Estimates for ideal, clean interfaces

formula	functional	remark	result
ScPt (110) (Pm3̄m) deposited on NaTmS₂ (101̄4) (R3̄m)	ML-r2SCAN+rVV10	this method failed a lab check: work of separation	interface separation energy 1.26 J m⁻²
Mo₃B₂ (201) (P4/mbm) deposited on CoSn₂ (101) (I4/mcm)	ML-r2SCAN+rVV10	-	interface separation energy 3.3 J m⁻²
TiAlN₂ (001) (P4/mmm) [rock salt (100)] deposited on GeSe (100) (Pnma)	ML-r2SCAN+rVV10	this method failed a lab check: work of separation	interface separation energy 1.33 J m⁻²
V (110)/HfSi₂ (111) interface	ML-r2SCAN+rVV10	this method has passed no lab check, and failed one on pairs that react	work of interfacial separation per unit area 4.55 J m⁻²
P4/mbm V3B2(100) on C2/m CuNbO3(110)	ML-r2SCAN+rVV10	this method failed a lab check: work of separation	interface separation energy 2.86 J m⁻²
TiGe₂ (010) (Fddd) deposited on TiB₂ (0001) (P6/mmm)	ML-r2SCAN+rVV10	-	interface separation energy 4.46 J m⁻²
Sr₂NBr (101̄4) (R3̄m) deposited on Sn₂S₃ (101) (Pnma)	ML-r2SCAN+rVV10	-	interface separation energy 0.51 J m⁻²
F-43m BeS(110) on P63/mmc InSe(0001)	ML-r2SCAN+rVV10	-	interface separation energy 0.22 J m⁻²
P63/mmc ZrNi3(10-10) on P-421m BaSe3(100)	ML-r2SCAN+rVV10	this method failed a lab check: work of separation	interface separation energy 2.69 J m⁻²
PdSb₂ (100) (Pa3̄) deposited on LaS (100) (Fm3̄m)	ML-r2SCAN+rVV10	-	interface separation energy 1.41 J m⁻²
Fe₃C (110) (Pnma) deposited on FeAl₃Si₂ (110) (Pbcn)	ML-r2SCAN+rVV10	-	interface separation energy 3.05 J m⁻²
V (100) (Im3̄m) deposited on Ge₄As₂Te₇ (0001) (R3̄m)	ML-r2SCAN+rVV10	this method failed a lab check: work of separation	interface separation energy 2.51 J m⁻²
Nb₃Au (100) (Pm3̄n) deposited on MnAs (101̄0) (P6₃/mmc)	ML-r2SCAN+rVV10	-	interface separation energy 2.78 J m⁻²
LaGaO₃ (001) (Pnma) deposited on SrTa₂O₆ (100) (Pnma)	ML-r2SCAN+rVV10	-	interface separation energy 2.56 J m⁻²
LaCuO₃ (112̄0) (R3̄c) deposited on TlBiTe₂ (101̄4) (R3̄m)	ML-r2SCAN+rVV10	this method failed a lab check: work of separation	interface separation energy 1.02 J m⁻²
UO₂F₂ (0001) (R3̄m) deposited on As₂Te₃ (001) (C2/m)	ML-r2SCAN+rVV10	-	interface separation energy 0.25 J m⁻²